Crystal & Space group & Theory & Permittivity at 633 nm (ε2) \\
\hline
Y$_3$PtAg$_2$Al$_3$ & P$\bar{6}$2m & ML-DFT (r2SCAN) & 17 \\
La$_8$Zn$_5$In$_{15}$Cu$_9$Au$_3$ & I4/m & ML-DFT (r2SCAN) & 22 \\
BaSrGa$_3$ & Cmcm & ML-DFT (r2SCAN) & 13 \\
Ca2Hf2PoOs2Pt2N & P4mm & ML-r²SCAN+rVV10 & 15 \\
Y$_6$NiAg$_5$ & Cmmm & ML-DFT (r2SCAN) & 7 \\
Hf$_2$Cu$_4$ZnAl & P$\bar{3}$m1 & ML-DFT (r2SCAN) & 17 \\
Sc$_6$Ni$_5$Cu & Cmmm & ML-DFT (r2SCAN) & 7 \\
Ti$_2$I$_3$Ir$_3$ & Pmmm & ML-DFT (r2SCAN) & 16 \\
MgTi$_2$Pt$_4$Zn & R$\bar{3}$m & ML-DFT (r2SCAN) & 12 \\
V$_8$Co$_{15}$Ir$_3$Pd$_5$Au & P3m1 & ML-DFT (r2SCAN) & 40 \\
In$_2$BiSe & R$\bar{3}$m & ML-r²SCAN+rVV10 & 28 \\
BaPt$_3$Si$_2$ & P6$_3$/mmc & ML-DFT (r2SCAN) & 10 \\
Re$_3$TcC$_2$ & Pmc2$_1$ & ML-DFT (r2SCAN) & 22 \\
Sr$_4$Co$_3$In & I4/mmm & ML-DFT (r2SCAN) & 15 \\
Rh$_6$PtZn$_5$ & Immm & ML-DFT (r2SCAN) & 21 \\
BaIr$_2$PdAu$_4$ & R$\bar{3}$m & ML-DFT (r2SCAN) & 19 \\
AgZn$_4$Ga & F$\bar{4}$3m & ML-DFT (r2SCAN) & 31 \\
MgTaNi$_2$ & P4/mmm & ML-DFT (r2SCAN) & 15 \\
Ca$_3$Ge$_4$Si$_2$ & C2/m & ML-DFT (r2SCAN) & 14 \\
MgTaSn & P4/nmm & ML-DFT (r2SCAN) & 18 \\
Tb$_4$Pd$_2$AgGa & R$\bar{3}$m & ML-DFT (r2SCAN) & 8 \\
BaPtBi & P2$_1$3 & ML-r²SCAN+rVV10 & 14 \\
Sc$_8$CuC$_3$Se$_3$S$_3$ & I4mm & ML-DFT (r2SCAN) & 7 \\
MgPtPdZn & Pbcn & ML-DFT (r2SCAN) & 15 \\
Nb$_4$Ga$_2$O & Fd$\bar{3}$m & ML-DFT (r2SCAN) & 25 \\
BaSbGa2Al2 & P-6m2 & ML-DFT (r2SCAN) & 26 \\
TiFeCo$_2$ & Fm$\bar{3}$m & ML-DFT (r2SCAN) & 27 \\
Mg$_4$Ga$_2$Pd$_{30}$Pt$_8$Rh$_3$ & R$\bar{3}$m & ML-DFT (r2SCAN) & 20 \\
Ti$_5$Sr$_4$Pd & P4/mmm & ML-DFT (r2SCAN) & 15 \\
Mg$_3$Al$_4$In$_3$Ga$_8$Co$_5$ & P1 & ML-DFT (r2SCAN) & 27 \\
Y$_3$Au$_3$Zn & Cm & ML-DFT (r2SCAN) & 12 \\
BaNb2(PO4)3 & R-3c & ML-r²SCAN+U & 0 \\